Estimates from a network trained on simulations

Calculations on glassy Si0.8Ti0.2O1.085N0.61 with ML-r2SCAN (remark: a learned potential made the glass) yield a formation energy of -2.18 eV/atom. With ML-r2SCAN, we obtain for amorphous Al51Ta39As10 oxide (remark: a learned potential made the glass) a formation energy of -2.93 eV/atom. With ML-r2SCAN, we obtain for glassy (La2O3)0.562(SiO2)0.438 (remark: a learned potential made the glass) a formation energy of -3.47 eV/atom. Calculations on glassy Si23Sb12Te65 with ML-r2SCAN+D3 (remark: a learned potential made the glass) yield a formation energy of 0.01 eV/atom. With ML-r2SCAN+D3, we obtain for amorphous Ga13Mg5Se74S8 (remark: a learned potential made the glass) a formation energy of -0.20 eV/atom. Calculations on glassy Mg14Ga6Ge6Te74 with ML-r2SCAN+D3 (remark: a learned potential made the glass) yield a formation energy of -0.16 eV/atom. With ML-r2SCAN+D3, we obtain for glassy Ti17Sb29Te54 (remark: a learned potential made the glass) a formation energy of -0.22 eV/atom. Calculations on glassy Si0.63La0.32Ti0.05O1.162N0.452 with ML-r2SCAN (remark: a learned potential made the glass) yield a formation energy of -2.65 eV/atom.